# Neural-network predictions for known or invented materials

ML-HSE06 run on O₆Sr₃Tl₂ (I4/mmm, no. 139) finished: electronic permittivity = 4.4
ML-r²SCAN+rVV10 run on Fm-3m Pd(100) on F-43m CuI(110), fit 2 (remark: this method failed a lab check) finished: work of separation = 1.7 J/m²
ML-r2SCAN run on Pt solute in Co at 550 K finished: free energy of segregation to grain boundaries = -0.3 eV
ML-r²SCAN with HSE06's shift run on amorphous Nb65La26Ge9 oxide (remark: a learned potential made the glass; this method failed a lab check) finished: predicted Tauc gap = 4.4 eV
ML-r²SCAN+rVV10 run on PbSc₂Te (R3̄m, no. 166) finished: shear modulus = 36 GPa
ML-r2SCAN run on Ce3BeBS7 (P63) finished: electronic permittivity by r2SCAN = 6.5
ML-HSE06 + SOC run on interface of In₀.₅Ga₀.₅As₀.₅Sb₀.₅ with GaSb₀.₅₆₂₅As₀.₄₃₇₅, strained to InP (110) (remark: this method failed a lab check) finished: hole barrier from the first layer into the second = 0.1 eV
ML-HSE06 run on PTe₅Y₆ (C2/m, no. 12) finished: predicted band gap = 0.0 eV